* Ga$_3$AlP$_4$ in P$\bar{4}$3m, #215, Ga–Al antisite pair, charge: 0: ML-DFT-r2SCAN E$_f$ (close antisite pair) -0.03 eV